Estimated by a model fitted to DFT

Task: estimate the ML-r²SCAN+rVV10 result for P63/mmc Hf3Al3C5(0001) on P42/m La2Pd2O5(110) (remark: this method failed a lab check: work of separation).
Answer: work of separation 2.94 J m-2

Task: estimate the ML-r²SCAN+rVV10 result for LaPd3(111) (Pm-3m) with a PrB6(111) (Pm-3m) overlayer.
Answer: work of separation 2.7 J m-2

Q: What does ML-r²SCAN+rVV10 give for PtSi(101) (Pnma) with a Mo2GaC(0001) (P63/mmc) overlayer?
A: The work of separation is 4.32 J m-2.

Task: estimate the ML-r²SCAN+rVV10 result for MoSi2(001) (I4/mmm) with a Tc(10-10) (P63/mmc) overlayer.
Answer: work of separation 4.66 J m-2

Q: What does ML-r²SCAN+rVV10 give for Fm-3m Rh(100) on R-3c LaCuO3(10-14)?
A: The work of separation is 2.95 J m-2.

Task: estimate the ML-r²SCAN+rVV10 result for MoO2(001) (P42/mnm) with a TaSi2(10-11) (P6422) overlayer.
Answer: work of separation 2.27 J m-2

Q: What does ML-r²SCAN+rVV10 give for Pnnm In4Se3(010) on Pm-3m BaZrO3(110)?
A: The work of separation is 0.64 J m-2.

Q: What does ML-r²SCAN+rVV10 give for the interface between Be(0001) and tetragonal zirconia-structured ZrO2(101) (remark: this method failed a lab check: a work of adhesion's change between two substrates)?
A: The work of separation is 1.36 J m-2.

Task: estimate the ML-r²SCAN+rVV10 result for TaON(111) (P21/c) with a Cu2MgSiS4(010) (Pmn21) overlayer.
Answer: work of separation 0.86 J m-2

Q: What does ML-r²SCAN+rVV10 give for La2O2S(0001) (P-3m1) with a TaN(10-11) (P-6m2) overlayer (remark: this method failed a lab check: work of separation)?
A: The work of separation is 2.15 J m-2.

Task: estimate the ML-r²SCAN+rVV10 result for Fd-3m MgAl2O4(110) on Pnma CaZrO3(100).
Answer: work of separation 2.79 J m-2

Task: estimate the ML-r²SCAN+rVV10 result for LaYO3(001) (Pnma) with a SrBiO3(010) (P21/c) overlayer.
Answer: work of separation 1.78 J m-2